Surrogate-model predictions

1. alpha-quartz SiO2 (P3221), strontium replacing a silicon atom next to zirconium substituting for silicon: ML-estimated HSE06 reaction energy gain for Sr_Si(+1) + Zr_Si(0) → Sr_Si–Zr_Si(+1) 0.79 eV
2. wurtzite GaN (P63mc), single Be interstitial in the first coordination shell of substitutional N on the Ga site: ML-HSE06 defect-pair binding energy for N_Ga(-1) + Be_i(+2) + 2 e⁻ → N_Ga–Be_i(-1) 4.12 eV
3. 2H-AlN, Se on the N sublattice as a nearest neighbour of the Zr-on-Al substitution: surrogate HSE06 stabilization energy of the pair in Se_N(+1) + Zr_Al(+1) → Se_N–Zr_Al(+2) -0.62 eV
4. fluorite CeO2, first-neighbour pair formed by substitutional Cu on the Ce site and substitutional Se on the O site: ML-predicted HSE06 (remark: shallow levels aren't counted) -2/-3 level below the conduction band minimum 1.27 eV
5. silicon, Pd on Si's site next to interstitial F: surrogate HSE06 (remark: shallow levels aren't counted) 0/-1 level relative to the VBM 0.87 eV
6. tetragonal ZrO2, Pd interstitial carrying total charge +2: surrogate r2SCAN long-range migration barrier 1.99 eV
7. m-HfO2, complex of substitutional Ba on the Hf sublattice and substitutional Cu on the Hf sublattice: ML-estimated HSE06 (remark: shallow levels aren't counted) E(0/-1) − E_VBM 0.89 eV
8. ZnTe, O on Te moving with a neighbouring V_Te with charge +4, zinc-blende: ML-estimated HSE06 migration barrier 1.53 eV
9. alpha-Al2O3, vacancy on the O sublattice with Li at a site normally held by Al as its nearest neighbour: ML-HSE06 (remark: shallow levels aren't counted) transition level below conduction band (-1/-2) 2.84 eV
10. germanium, Ru atom at an interstitial site [+1]: surrogate HSE06 energy barrier for diffusion (excluding formation) 0.63 eV
11. orthorhombic Si2N2O, Ba on Si's site next to Ga on Si's site: ML-HSE06 pair binding energy at total charge -2 -0.28 eV
12. 3C-SiC, -2 state of N interstitial: ML-estimated r2SCAN rate-limiting migration barrier 2.12 eV